Surrogate-model predictions

At the ML-predicted HSE06 level, the P_O-O_i pair in monoclinic HfO2 (P21/c) (remark: shallow levels aren't counted) shows a ε(+1/-1) measured down from the conduction band edge of 2.18 eV.

At the ML-predicted HSE06 level, the H_i defect paired with the Ti-on-Al substitution at nearest-neighbour distance in θ-Al2O3 (remark: shallow levels aren't counted) shows a -1/-2 thermodynamic level below the CBM of 0.1 eV.